These calculated values have been blurred a little, so none is exact

approximate HSE06 predicts that Al on Zn's site next to Mg on Zn's site in wurtzite ZnO (P63mc) has a binding energy (positive if they attract) (Fermi level at the conduction band's bottom) of -0.14 eV.
approximate r2SCAN gives Zr hopping via vacancies in TiO2 (P42/mnm) (rutile, on Ti's site, paired with a vacancy of Ti, charge -4) a hopping barrier for long-range diffusion (along [0 0 1]) of 1.92 eV.
approximate HSE06 predicts that a complex of La substituting for Zr and Mg substituting for Hf in Hf0.5Zr0.5O2 in hafnia's polar orthorhombic form, with Hf and Zr in alternate (001) planes (remark: the host may rearrange around La_Zr–Mg_Hf(-1)) has a -1/-3 ionization level above the VBM of 1.65 eV.
approximate r2SCAN predicts that the 0 state of the S interstitial in 3C-SiC (remark: r2SCAN's barrier changed by +0.32 eV from the smaller supercell to the larger, so it may not be converged in the cell's size) has a migration barrier (in all three dimensions) of 1.3 eV.
approximate HSE06 gives the first-neighbour pair formed by substitutional S on the N site and S on the N sublattice in wurtzite AlN a neutral complex dissociation energy of 0.23 eV.
approximate HSE06 predicts that Sn at a Si site paired with a V_Si vacancy in silicon (remark: at or just beyond a band edge in HSE06) has a +2/+1 ionization level above the VBM of -0.21 eV.
approximate HSE06 gives mobile interstitial He [0] in InGaAs2 (ordered zinc-blende) a migration energy (within the (0 0 1) plane) of 0.56 eV.
approximate HSE06 predicts that a missing nitrogen atom beside the boron vacancy in bulk hexagonal BN (remark: the host may rearrange around v_B–v_N(+1)) has a +1/0 level, VBM-referenced of 0.26 eV.
approximate r2SCAN gives vacancy-mediated Se_P (V_P partner) carrying total charge +2 in InP (F-43m) (zinc-blende) (remark: The guest and the vacancy have formal charges of one sign, so they may repel, and be kept together only by the definition) an energy barrier for diffusion (excluding formation) (in all three dimensions) of 2.07 eV.
approximate HSE06 predicts that one Ge atom in place of a host Si atom and C on the O sublattice on neighbouring sites in α-quartz SiO2 (P3221) (remark: C_O–Ge_Si can rearrange into a lower defect) has a fixed-charge binding energy for C_O(0) + Ge_Si(0) → C_O–Ge_Si(0) of 0.55 eV.
approximate HSE06 gives a single Y vacancy immediately neighbouring a single F atom replacing O in bixbyite Y2O3 (remark: the host may rearrange around F_O–v_Y(+2); the host may rearrange around F_O–v_Y(+1)) a transition level above valence band (+2/+1) of 1.37 eV.
approximate HSE06 predicts that Al interstitial [+1] in MoS2 (bulk 2H) has a long-range migration barrier (within the (0 0 1) plane) of 1.88 eV.